Surrogate-model predictions

{"formula": "film of niobium monoboride (010) (Cmcm) on Mo3Ge(100) (Pm-3n)", "xc": "estimated r2SCAN+rVV10", "ideal work of separation [J/m^2]": 4.7}
{"formula": "I4/mcm Mo5Si3(110) on Pm-3m LaPb3(110)", "xc": "estimated r2SCAN+rVV10", "ideal work of separation [J/m^2]": 2.32}